Surrogate-model predictions

[ML-estimated HSE06] α-Al2O3, single Li atom replacing Al and Ga on the Al sublattice on neighbouring sites: binding energy at E_F = mid-gap = 0.05 eV
[ML-predicted HSE06] 4H-SiC, Cl on C's site next to N on C's site: binding energy associated with Cl_C(-1) + N_C(+1) + e⁻ → Cl_C–N_C(-1) = 0.82 eV
[estimated HSE06] β-Ga2O3, complex of Cd substituting for Ga and substitutional Ti on the Ga site at nearest-neighbour separation: binding energy for all-neutral constituents = 3.22 eV